Machine-learning estimates, not calculations

formula, theory, remark, work of separation [J m-2]
I-42d AgInSe2 (103)/Fm-3m GeTe (110) stack, surrogate r2SCAN+rVV10, -, 0.43
Fddd TiGe2(010) on R-3m RbNdS2(0001), surrogate r2SCAN+rVV10, this method failed a lab check: work of separation, 0.32